Note: every value here is a machine-learned estimate of the named method's result; none was calculated or measured. Some random noise has been added.

The value we adopt for the surrogate HSE06 neutral binding energy (referenced to the two isolated neutral defects, positive if pairing is favoured) of Zr occupying one Ge site directly beside the B interstitial in germanium is 1.6 eV.
The surrogate r2SCAN+rVV10 result for the relaxed work of separation of the Ir(001)-on-anti-CdI2-type Nb2C(01-11) interface carrying O at 1/2 monolayer coverage (remark: this method has passed no lab check, and failed one on pairs that react) is about 1.5 J/m2.
Entry for ZrSiO4 (I41/amd) containing substitutional Cd on the Si site and Ag at a site normally held by Si as nearest neighbours: surrogate HSE06 pair stabilization energy (energy saved by combining two neutral defects into a neutral complex) = about 0.33 eV.
System: the Sn(100)/Ti-ended Ti3SiC2(0001) (312 MAX structure) interface with 1.00 ML of O (remark: this method has passed no lab check, and failed one on pairs that react); functional: surrogate r2SCAN+rVV10; work of separation (relaxed separated slabs minus the joined interface, per unit area, with the impurity on its preferred side): 0.75 J/m2.
For reference, the surrogate HSE06 binding energy for a pair of adjacent defects in quartz-type GeO2 comprising a single C atom replacing O and an empty O lattice site (remark: all defects neutral) is 1.3 eV.
For As occupying one Zn site next to a vacancy on the S sublattice in ZnS (remark: all defects neutral), we find the surrogate HSE06 pair binding energy to be 2.6 eV.
Within surrogate HSE06, the defect-pair binding energy for one P atom in place of a host Ge atom in the first coordination shell of interstitial Pt in SiGe, ordered as zinc blende (the real alloy is random) (remark: all defects neutral) comes to 0.52 eV.
The entry for the Mn interstitial where amorphous Al2Mg2O5 meets Si(001) (remark: an idealized interface; a learned potential made the glass) records the surrogate r2SCAN dopant segregation energy (positive if the dopant prefers the semiconductor interior to every interface site) as -0.50 eV.
For the neutral complex binding energy of a single Se atom replacing N as a nearest neighbour of a single C interstitial in BN (P63/mmc), surrogate HSE06 yields 3.1 eV.
The surrogate r2SCAN+rVV10 value of the relaxed separation work (lower of the values for leaving the impurity on the film or on the substrate) for a layer of TiN(001) on a substrate of caesium chloride-type RuSi(110) with 0.38 ML of Cl sandwiched between them (remark: this method has passed no lab check, and failed one on pairs that react) is 1.2 J/m2.
The predicted relaxed interfacial work of separation for the Ta(110)/GaN(10-10) (wurtzite structure) interface after the addition of 11.4 atoms/nm² of P (remark: not checked against measurements), using surrogate r2SCAN, is about 0.3 J/m².
